BeAlAsTe (space group P63mc), (10-10) surface by ML-DFT (r2SCAN) => surface energy σ 0.56 J/m²
LaMg<sub>3</sub>Ni<sub>4</sub>Pt<sub>16</sub> (space group P-3) by ML-DFT (r2SCAN) => formation energy per atom -0.47 eV/atom
SrNi<sub>4</sub>P<sub>3</sub> (space group P4/mmm) by ML-DFT (r2SCAN) => plasma frequency 4.69 eV
solid solution of lanthanum in aluminum at a temperature of 500 K by ML-DFT (r2SCAN) => grain-boundary segregation free energy ΔG<sub>seg</sub> -1.82 eV
HfO2 (space group Pbcn), Nb on Hf's site, in the growth that favours it most by ML-r²SCAN with HSE06 band edges (remark: further charges may be stable) => formation energy with the Fermi level at midgap 0.28 eV
Y<sub>4</sub>InPt<sub>3</sub> (space group P6<sub>3</sub>/mmc) by ML-DFT (r2SCAN) => shear modulus G 33.4 GPa
HgReCl6 (space group I41/a) by ML-r²SCAN+rVV10 => shear modulus G 8.1 GPa
nickel(111)/calcium titanate (100) (orthorhombic perovskite structure) interface by ML-r²SCAN+rVV10 (remark: this method failed a lab check) => separation work 1.28 J/m²